These calculated values have been blurred a little, so none is exact

approximate HSE06 run on wurtzite ZnO [P63mc], S on O's site next to S on O's site finished: binding energy for E_F pinned at mid-gap = -0.42 eV
approximate HSE06 run on monoclinic HfO2, Ca atom occupying a Hf site next to a Si atom occupying a Hf site (remark: some electrons of Ca_Hf–Si_Hf(-3) may be the host's own) finished: binding energy (positive if they attract) (Ca_Hf(-2) + Si_Hf(-1) → Ca_Hf–Si_Hf(-3)) = 0.63 eV
approximate HSE06 run on SiC, F(i) carrying total charge -1, 4H finished: rate-limiting migration barrier (within the (0 0 1) plane) = 2.57 eV
approximate HSE06 run on diamond cubic Si, single Co interstitial next to Ge substituting for Si finished: binding energy with the Fermi level at the conduction band's bottom = 0.2 eV
approximate HSE06 run on HfZrO4 [Pc], complex of a vacancy on the Zr sublattice and W occupying one Hf site at nearest-neighbour separation, an ordered alloy (remark: v_Zr can rearrange into a lower defect; a level of W_Hf–v_Zr may be missing) finished: fixed-charge binding energy for W_Hf(+2) + v_Zr(-4) → W_Hf–v_Zr(-2) = 2.24 eV
approximate HSE06 run on monoclinic ZrO2, Si on Zr's site next to interstitial H finished: binding energy evaluated at mid-gap = 0.6 eV
approximate HSE06 run on hafnon, HfSiO4, B on Si's site next to Ti on Hf's site finished: binding energy (positive if they attract) (B_Si(0) + Ti_Hf(0) → B_Si–Ti_Hf(0)) = 0.03 eV
approximate HSE06 run on rhombohedral LaAlO3 [R-3c], Hf on the Al sublattice in the first coordination shell of a vacancy on the La sublattice finished: -1/-2 level relative to the VBM = 1.13 eV
approximate HSE06 run on sapphire (Al2O3), complex of the V_Al defect and the Mg_Al substitutional defect at nearest-neighbour separation (remark: Mg_Al–v_Al can rearrange into a lower defect; v_Al can rearrange into a lower defect) finished: binding energy of the pair in charge state -1 = 0.01 eV
approximate HSE06 run on α-quartz SiO2 [P3221], Hf occupying one Si site in the first coordination shell of Hf substituting for Si finished: binding energy when E_F lies at the valence band's top = 0.42 eV
approximate HSE06 run on h-BN [P63/mmc], one H atom in an interstitial position immediately neighbouring the Si_B substitutional defect finished: binding energy with the Fermi level at the valence band's top = -0.31 eV
approximate HSE06 run on wurtzite GaN [P63mc], complex of a P atom occupying a N site and interstitial Li finished: stabilization energy of the pair in P_N(0) + Li_i(+1) → P_N–Li_i(+1) = 0.18 eV
approximate HSE06 run on wurtzite AlN, N vacancy next to a single Ga atom replacing Al finished: stabilization energy of the pair in Ga_Al(0) + v_N(0) → Ga_Al–v_N(0) = 1.07 eV
approximate r2SCAN run on Si3N4 [P63/m], Br interstitial carrying total charge +1, β-phase finished: kinetic barrier to long-range diffusion (along [0 0 1]) = 0.53 eV